# Properties predicted by machine learning for known or invented materials

Formula	Space group	System	Method	Remark	Result
Al3OF7	Pmn21, #31	-	ML-r2SCAN	-	static permittivity 5.54
solid solution of molybdenum in aluminum at a temperature of 800 K	-	-	ML-r2SCAN	-	free energy of segregation to grain boundaries -0.33 eV
TiLi2F8	P21/c, #14	-	ML-r2SCAN	-	mean electron mass 17.6 m_e
Sr3Ta2Si2N8	Pca21, #29	-	ML-r2SCAN	-	energy of formation -1.39 eV/atom
GeNBr	P63/mmc, #194	(0001) surface plane	ML-r2SCAN	-	ionization energy 6.53 eV
HfNb5Al4InRu	P4/nmm, #129	-	ML-r2SCAN	-	plasma frequency 3.29 eV
interface of LaScO3 with NaTaO3, (001) orientation, at the in-plane lattice constant of LaAlO3	-	-	an ML model of a dielectric-dependent hybrid+SOC	this method failed a lab check	electron barrier from the first layer into the second -2.11 eV
ErGa2/β-Ga2O3(001) Schottky junction	-	-	ML-r2SCAN	-	interface energy -0.86 J/m²
Hf3Mg on amorphous SiO2	-	-	ML-r2SCAN	a learned potential made the glass; this method failed a lab check	effective work function 3.39 eV
Tl(0001)/monolayer MoSSe (S side down)	-	-	ML-r²SCAN+rVV10	-	unrelaxed work of separation 0.53 J/m²
L12 ScRh3(111)/tetragonal CdZnTe2(100) [zincblende (110)] stack	-	-	ML-r²SCAN+rVV10 with HSE06 band edges	this method failed a lab check	electron barrier 0.44 eV
Ag7AsS6	P213	Ag on As's site, in the growth that favours it most	ML-r²SCAN with HSE06 band edges	further charges may be stable	formation energy with Fermi level in mid gap 1.57 eV
cubic KBr(110) covered by monoclinic Ga2O3(100)	-	-	ML-r²SCAN+rVV10 with HSE06 band edges	-	valence offset (film less substrate) -0.87 eV
Sr2GaGeP	P21/m, #11	(10-1) surface plane, from the bulk band edges	ML-HSE06	-	ionization energy 3.21 eV
MnInHgSbSe3	P-1, #2	-	ML-r²SCAN+rVV10, quasi-harmonic to first order	-	mean linear thermal expansion at 300 K by r2SCAN 12.1 10⁻⁶/K
Hf2TiSiO8	I-4, #82	Cu interstitial defect	an ML model of the study of a defect (r²SCAN, against HSE06's band edges)	further charges may be stable	defect's formation energy in mid-gap, under the growth that favours it 3.08 eV
Dy(IO3)3	P21/c, #14	Cl at the O position	ML-HSE06	further charges may be stable; 4f levels left out	transition level above valence band (0/-1) 3.02 eV
Cu	Pm-3n, #223	dilute limit of As doping	ML-r2SCAN	-	heat of solution from its element 0.20 eV
La5Mn2Ru3Rh6Se2	Cm, #8	-	ML-r2SCAN	-	bulk modulus 113 GPa
solid solution of iridium in gold at a temperature of 550 K	-	-	ML-r2SCAN	-	free energy of segregation to grain boundaries -0.06 eV
Sn21O6(OH)14Br16	R32, #155	-	ML-HSE06	-	predicted band gap 3.61 eV
RbKUO4	I4mm, #107	-	ML-HSE06	-	predicted band gap 3.93 eV
Ba4SrSn5S15	P4/mmm, #123	-	ML-HSE06	-	predicted band gap 1.11 eV
Ni0.56Ir0.25P0.19 glass	-	-	ML-r2SCAN	a learned potential made the glass; the modulus is about 15% above a fully relaxed glass's	Young's modulus 128 GPa